Estimates for ideal, clean interfaces

Q: What does ML-estimated r²SCAN+rVV10 give for tetragonal HfH2 (112)/fcc Ag (110)?
A: The interface separation energy is 1.98 J/m².

Q: What does ML-estimated r²SCAN+rVV10 give for orthorhombic Cu2GeTe3 (121)/tetragonal Hf2Ge (112)?
A: The interface separation energy is 2.64 J/m².